Machine-learning estimates, not calculations

We ran ML-predicted HSE06 on P in place of one Si atom next to the Si vacancy in 4H-SiC and found that its pair binding energy at total charge 0 is 0.66 eV.